# Learned estimates of DFT results for possibly hypothetical materials (not first-principles results)

Formula & Symmetry & System & Theory & Remark & Result \\
\hline
Cd$_2$NbRb$_3$PoO$_9$ & C2/m, No. 12 & - & ML-GW (G0W0 from r2SCAN) & - & predicted energy band gap 2.73 eV \\
In$_x$Al$_{1-x}$Sb (x = 0.375)/In$_x$Ga$_{1-x}$As (x = 0.9375) heterojunction, (001) orientation, at the in-plane lattice constant of GaAs$_{0.125}$Sb$_{0.875}$ & - & - & ML-HSE06+SOC & this method failed a lab check & conduction-band offset (second layer minus the first layer) -1.29 eV \\
Y$_2$CaK$_2$Te$_5$(11$\bar{2}$0) surface & R3m, No. 160 & - & ML-r²SCAN & - & specific surface energy 0.51 J/m2 \\
AlFeLi$_4$O$_6$ & C2, No. 5 & Cl at the O position ($\mathrm{Cl_{O}}$) & an ML model of the study of a defect (r2SCAN, against HSE06's band edges) & further charges may be stable & ΔE$_f$ of the defect at midgap under optimal growth conditions for its formation 2.20 eV \\
magnesium sulfide & F$\bar{4}$3m, No. 216 & Mg–S antisite pair, charge: 0 & ML-r²SCAN & - & formation energy of a close antisite pair 9.26 eV \\
W$_{0.54}$Ni$_{0.46}$ glass & - & - & ML-r²SCAN & a learned potential made the glass; the modulus is about 15% above a fully relaxed glass's & Young's modulus (Y) 191 GPa \\
Co$_6$Hf$_5$Sc & Immm, No. 71 & - & ML-r²SCAN & - & ħω_p 4.06 eV \\
Lu12RuTa3O28 & C2 & - & ML-r²SCAN & - & m$_e$* 17.2 m_0 \\
amorphous La$_{0.41}$Y$_{0.31}$Si$_{0.28}$O$_{1.64}$ & - & - & ML-HSE06 & a learned potential made the glass & predicted band gap including tail states 5.37 eV \\
rubidium zirconate & C2/c, No. 15 & - & ML-r²SCAN & - & hole effective mass 4.5 m_0 \\
amorphous silicon yttrium aluminum oxynitride (Si$_{0.7}$Y$_{0.26}$Al$_{0.04}$O$_{0.537}$N$_{0.876}$) & - & - & ML-r2SCAN with HSE06's shift & a learned potential made the glass; this method failed a lab check & predicted optical band gap (Tauc) 4.44 eV \\
Al$_2$Pr$_3$B$_3$Se$_6$O$_6$ & C2/c, No. 15 & - & ML-r²SCAN & - & κ$_L$ (avg., isotopically pure, 300 K, r2SCAN-BTE) 1.80 W/(m K) \\
NbAcS$_4$(010) surface & C2/c, No. 15 & - & ML-r2SCAN+rVV10 & - & ionization potential (IP) 6.50 eV \\
Si$_2$Ge$_3$Te$_3$Se$_5$ & Pnn2, No. 34 & - & ML-HSE06 & - & ΔH$_f$ -0.23 eV per atom \\
Hg$_x$Cd$_{1-x}$S (x = 0.375)/In$_{0.0625}$Al$_{0.0625}$Ga$_{0.875}$As heterojunction, (001) orientation, at the in-plane lattice constant of InP & - & - & ML-HSE06+SOC & this method failed a lab check & conduction-band offset (second layer minus the first layer) 0.52 eV \\
niobium & Pm$\bar{3}$n, No. 223 & neutral Nb vacancy ($\mathrm{Va_{Nb}}$), Nb-rich regime & ML-r²SCAN & - & E$_f$ 3.01 eV \\
InPOS$_3$ & P1, No. 1 & - & ML-r2SCAN+rVV10 & without LO-TO splitting & ω$_{max}$(Γ) 951 1/cm \\
amorphous Te$_{0.43}$Se$_{0.34}$As$_{0.15}$Sn$_{0.08}$ & - & - & ML-r2SCAN+rVV10 & a learned potential made the glass & formation energy per atom 0.00 eV per atom \\
Ta host with F solute at T = 550 K & - & - & ML-r²SCAN & - & ΔG$_{seg}$ at grain boundaries -1.44 eV \\
Mn$_3$Ni$_3$Sb$_2$Ru$_3$W & R$\bar{3}$m, No. 166 & neutral vacant Ni site ($\mathrm{Va_{Ni}}$), Ni-rich regime & ML-r²SCAN & - & E$_f$ 0.42 eV \\
CaAuGaO4 & Pna21 & - & ML-r²SCAN & - & ΔH$_f$ -1.78 eV per atom \\
amorphous La$_{0.45}$Hf$_{0.43}$Ge$_{0.12}$O$_{1.78}$ & - & - & ML-r2SCAN+rVV10 & a learned potential made the glass & Young's modulus (Y) 101 GPa \\
Rh$_8$Zn(110) surface & I4/mmm, No. 139 & - & ML-r²SCAN & - & vacuum work function 4.94 eV \\
AgNbO$_3$/Sr$_x$Ca$_{1-x}$TiO$_3$ (x = 0.5) heterojunction, (001) orientation, at the in-plane lattice constant of Sr$_{0.5}$Ca$_{0.5}$TiO$_3$ & - & - & an ML model of a dielectric-dependent hybrid+SOC & this method failed a lab check & conduction-band offset (second layer minus the first layer) 0.77 eV \\
Ga3Ir on amorphous Al2O3 & - & - & ML-r²SCAN & a learned potential made the glass & rigid work of separation 0.82 J/m2 \\
Os(0001) on Sc2O3(110) (bixbyite structure) & - & - & ML-r2SCAN+rVV10 with HSE06 band edges & - & Φ$_{Bn}$ 2.42 eV \\
amorphous Al54Si35Mo11 oxynitride with 49% N & - & - & ML-r2SCAN+rVV10 & a learned potential made the glass & Young's modulus (Y) 178 GPa \\
CaAg(010)/LaTaO$_4$(100) interface, fit 3 & - & - & ML-r2SCAN+rVV10 with HSE06 band edges & this method failed a lab check & Φ$_{Bn}$ 0.28 eV \\
Al$_2$Cd$_3$Se$_6$ & R3, No. 146 & - & ML-r2SCAN+rVV10 & - & κ$_L$ (avg., isotopically pure, 300 K, r2SCAN-BTE) 2.48 W/(m K) \\
NaSbO$_3$/AgAs$_x$Nb$_{1-x}$O$_3$ (x = 0.75) heterojunction, (001) orientation, at the in-plane lattice constant of SrTiO$_3$ & - & - & an ML model of a dielectric-dependent hybrid+SOC & this method failed a lab check & valence-band offset (first layer minus the second layer) -1.43 eV \\
Mg(0001)–MoSSe monolayer (Se side down) interface & - & - & ML-r2SCAN+rVV10 with HSE06 band edges & this method failed a lab check & Φ$_{Bn}$ 0.59 eV \\
amorphous SiO2/HfO2 with an oxide layer of 50% Li and 50% V & - & - & ML-r²SCAN & a learned potential made the glass; this method failed a lab check; the HfO2 is largely crystalline & shift in threshold voltage -0.723 V \\